Machine-learning estimates, not calculations

Formula & Symmetry & System & Theory & Remark & Result \\
\hline
gallium arsenide & - & La–vacancy defect pair (LaGa–VGa) & ML-predicted hybrid DFT (HSE06) & - & association energy (> 0 is attractive) for neutral defects 0.66 eV \\
HfZrO4 & Pc & Ga on Hf's site next to Sc on Zr's site, an ordered alloy & ML-hybrid DFT (HSE06) & - & association energy (> 0 is attractive) for (Ga_Hf-Sc_Zr)⁺ formed from Ga_Hf⁺ + Sc_Zr⁰ 0.84 eV \\
silicon & - & Cr–Li defect pair (Crᵢ–Liᵢ) & ML-estimated hybrid DFT (HSE06) & - & association energy (> 0 is attractive) for n-type limit, EF = Ec 0.34 eV \\
hexagonal lanthanum oxide & P-3m1 & interstitial Ni diffusion, charge state +1 & surrogate hybrid DFT (HSE06) & - & migration barrier 0.76 eV \\
IGZO & P2/m & Mn–Ta defect pair (MnZn–TaZn), ordered alloy phase & estimated hybrid DFT (HSE06) & - & association energy (> 0 is attractive) for (Mn_Zn-Ta_Zn)⁴⁺ formed from Mn_Zn⁺ + Ta_Zn³⁺ -0.62 eV \\
baddeleyite-type hafnium oxide & - & Re–H defect pair (Re_Hf–Hᵢ) & ML-predicted hybrid DFT (HSE06) & - & association energy (> 0 is attractive) for (Re_Hf-Hᵢ)⁴⁺ formed from Re_Hf³⁺ + Hᵢ⁺ -0.56 eV \\
sinoite (disilicon dinitride oxide) & - & C–H defect pair (C_O–Hᵢ) & ML-hybrid DFT (HSE06) & - & association energy (> 0 is attractive) for neutral defects 4.16 eV \\
GeO2 & P42/mnm & Br migration by the vacancy mechanism, rutile, on O's site, paired with a vacancy of O, charge +3 & ML-predicted DFT (r2SCAN) & - & migration barrier 2.51 eV \\
magnesium oxide & - & Cl–vacancy defect pair (ClO–VO) & ML-hybrid DFT (HSE06) & shallow levels aren't counted & E(+/0) - E_VBM 6.4 eV \\
θ-alumina & C2/m & As–Cl defect pair (As_O–Clᵢ) & ML-estimated hybrid DFT (HSE06) & shallow levels aren't counted & E(3+/2+) - E_VBM 0.76 eV \\
zinc telluride & - & interstitial Pd diffusion, charge state 0 & ML-predicted hybrid DFT (HSE06) & - & migration barrier 0.38 eV \\
monoclinic gallium oxide & - & Te–Li defect pair (Te_O–Liᵢ) & estimated hybrid DFT (HSE06) & shallow levels aren't counted & E(3+/+) - E_VBM 1.33 eV \\